Q: What does an ML model of the study of adsorption in HSE06 (starting from r²SCAN+rVV10's structures) give for the (20-21) facet of Mg2PN [P63/mmc, No. 194]?
A: The Ead of C using HSE06 is 3.4 eV.

Q: What does ML-RPBE give for the (110) facet of Mg3Au4In4 [Immm, No. 71]?
A: The OH adsorption energy (RPBE) is -0.8 eV.